# Surrogate-model predictions (not first-principles results)

Formula & Space group & Functional & Plasma energy ħω_p [eV] \\
\hline
CaCoAgGe & P4/nmm & ML-DFT (r2SCAN) & 4.03 \\
Ca$_{7}$Sn$_{2}$GeN$_{2}$ & Pmc2$_{1}$ & ML-DFT (r2SCAN) & 1.49 \\
La$_{2}$CAu$_{3}$Ge$_{4}$ & P$\bar{3}$m1 & ML-DFT (r2SCAN) & 3.69 \\
V$_{3}$Al$_{2}$ & P$\bar{3}$ & ML-DFT (r2SCAN) & 2.01 \\